Neural-network predictions for known or invented materials (not simulated directly)

Task: estimate the ML-DFT (r2SCAN) result for K₂SeS₂O₆ (No. 14).
Answer: static dielectric constant ε_0 5.62

Task: estimate the ML-DFT (r2SCAN) result for Be₁₂Si₃B₈S (No. 31).
Answer: static dielectric constant ε_0 16.1

Task: estimate the ML-r2SCANh result for Mg₃SrGeN₄ (No. 8).
Answer: static dielectric constant ε_0 14.8

Q: What does ML-DFT (r2SCAN) give for SnHgSrBa (No. 129)?
A: The static dielectric constant ε_0 is 44.2.

Q: What does ML-DFT (r2SCAN) give for PbPtSi₂O₈ (No. 15)?
A: The static dielectric constant ε_0 is 10.1.

Q: What does ML-r2SCAN and r2SCAN+rVV10 give for TiS2 (P-3m1)?
A: The static dielectric constant ε_0 is 113.

Q: What does ML-DFT (r2SCAN) give for H₃O₄N (No. 148)?
A: The static dielectric constant ε_0 is 4.36.

Task: estimate the ML-r2SCAN+U and HSE06 result for NiTe₄O₁₂ (No. 1).
Answer: static dielectric constant ε_0 15.8